A fitted model's guesses for materials that may not exist.

Within an ML model of a dielectric-dependent hybrid with spin–orbit coupling, the Ba$_x$Sr$_{1-x}$TiO$_3$ (x = 0.5)–CaSnO$_3$ heterointerface on a (001) PrScO$_3$ substrate (remark: this method failed a lab check) is found to have an electron barrier from the first layer into the second of 0.37 eV.
the β-(Al$_x$In$_{1-x}$)$_2$O$_3$ (x = 0.75)–β-(In$_x$Ga$_{1-x}$)$_2$O$_3$ (x = 0.25) heterointerface on a (001) β-In$_{0.5}$Ga$_{1.5}$O$_3$ substrate was studied in an ML model of a dielectric-dependent hybrid with spin–orbit coupling (remark: this method failed a lab check), where its electron barrier from the first layer into the second equals -1.03 eV.